Please note that all values here are machine-learned estimates of the indicated method's results, not actual calculations or measurements. Some random noise has been added.

Estimated r2SCAN+rVV10 predicts the work of separation (relaxed, with the impurity staying on whichever surface gives the lower energy) for Ni(111) bonded to TiO2(101) (rutile structure) with O at 10.7 atoms per nm² in between (remark: this method failed a lab check: a work of adhesion's change between two substrates) to be about 0.3 J/m².
Property: work of adhesion (energy per area to part the interface into relaxed surfaces, leaving the impurity where the energy is lower); system: the Rh(111)/LaScO3(001) (orthorhombic perovskite structure) stack with Ti at a dose of 1.1e15 cm^-2 between the layers (remark: this method failed a lab check: a work of adhesion's change between two substrates); estimated r2SCAN+rVV10 value: 2.6 J/m².
Estimated interfacial work of separation (both surfaces relaxed, impurity retained by the one that binds it more strongly) for the K(110)/FeB-type TiSi(001) stack with 7.1e14 atoms/cm² of Cl between the layers (remark: this method has passed no lab check, and failed one on pairs that react) (estimated r2SCAN+rVV10): 0.57 J/m².
This section concerns the interface between AgMg(110) and Mg-ended MgB2(0001) (aluminium diboride structure) containing an amount of Si equivalent to 0.42 ML (remark: this method has passed no lab check, and failed one on pairs that react), whose separation energy per unit area (after relaxation, impurity kept on the side that minimizes the energy) in estimated r2SCAN+rVV10 is 1.8 J/m2.
The estimated r2SCAN functional places the work of separation for an interface holding a sheet density of 8.7e14 C atoms per cm² between Cr(110) and LaOBr(001) (matlockite structure) (remark: not checked against measurements) at about 0.1 J/m².
Property: interfacial work of separation; system: the Ti(0001)/rock salt-type ScN(001) interface with 5.0e14 atoms/cm² of B (remark: this method failed its lab check); estimated r2SCAN+rVV10 value: about 2.39 J/m².
Estimated r2SCAN predicts the relaxed adhesion energy (work per area to split the interface, minimized over which surface keeps the impurity) for the interface between Rh(001) and HfO2(-111) (baddeleyite structure) containing 1.1e15 N atoms per square centimetre (remark: not checked against measurements) to be 0.6 J/m2.
The estimated r2SCAN value of the relaxed work of separation (cost per unit area of detaching the film, with the impurity on the more favourable face) for the Rh(111)/ZnO(10-10) (wurtzite structure) interface after the addition of 3.0e14 atoms/cm² of N (remark: not checked against measurements) is 1.0 J/m².
According to estimated r2SCAN, the relaxed interfacial work of separation for the NiAl(110)/fluorite-type CoSi2(111) boundary decorated with 4.1 atoms of S per square nanometre (remark: not checked against measurements) equals 0.53 J/m².
As for Os(0001) on W-ended WC(0001) (tungsten carbide structure) with 5.7 Si atoms per square nanometre where the two meet (remark: this method has passed no lab check, and failed one on pairs that react), the work of separation (relaxed, with the impurity staying on whichever surface gives the lower energy) with estimated r2SCAN+rVV10 comes out at about 3.7 J/m².
With exchange and correlation described by estimated r2SCAN, the film-substrate work of separation (including relaxation, with the impurity remaining on the surface where it is more stable) for the Al(001)/C40-type TaSi2(0001) junction incorporating S impurities at 4.1e14 cm⁻² (remark: not checked against measurements) is about 1.3 J/m².
